A fitted model's guesses for known or invented materials (not simulated directly):

Task: estimate the ML-r2SCAN+rVV10 result for the Tl(10-10)–1L-BiOI interface.
Answer: ideal work of separation (unrelaxed) 0.32 J/m2